BaTiIn5GaCu4 in R3m, #160
functional: ML-DFT-r2SCAN
plasma frequency ωp: 3.2 eV

Y6Nb12Te2Se6S in C2/m, #12
functional: ML-r²SCAN+rVV10
plasma frequency ωp: 2.2 eV

SrLaPt2Ga4 in Amm2
functional: ML-DFT-r2SCAN
plasma frequency ωp: 4.0 eV

CeNdCu4SiP in Cmcm, #63
functional: ML-DFT-r2SCAN
plasma frequency ωp: 2.8 eV

Sc3SbS in Pnma, #62
functional: ML-r²SCAN+rVV10
plasma frequency ωp: 1.8 eV

Cs4KCd3F12 in Im-3m, #229
functional: ML-DFT-r2SCAN
plasma frequency ωp: 0.8 eV

Ca12MgZn5 in Immm, #71
functional: ML-DFT-r2SCAN
plasma frequency ωp: 2.5 eV

SrMg6Ga2 in P4/mmm
functional: ML-DFT-r2SCAN
plasma frequency ωp: 5.5 eV

V5Ru4Pd in P4/mmm, #123
functional: ML-DFT-r2SCAN
plasma frequency ωp: 4.1 eV

La3Sc2 in I4/mmm, #139
functional: ML-DFT-r2SCAN
plasma frequency ωp: 3.1 eV

BaRu3Sn6 in Cmcm, #63
functional: ML-DFT-r2SCAN
plasma frequency ωp: 2.3 eV

Sc4Fe2Ag in R-3m, #166
functional: ML-DFT-r2SCAN
plasma frequency ωp: 2.5 eV